Surrogate-model predictions

We ran ML-predicted hybrid DFT (HSE06) on the Sr$_{Ti}$–O$_{Ti}$ pair in anatase titania (I4$_1$/amd) and found that its binding energy (positive if they attract) (Fermi level at the conduction band's bottom) is 0.7 eV.
We ran estimated hybrid DFT (HSE06) on the P$_{O}$–Ba$_{Zn}$ pair in zinc(II) oxide (ZnO) and found that its binding energy (positive if they attract) (Ba_Zn(0) + P_O(0) → Ba_Zn–P_O(0)) is 0.13 eV.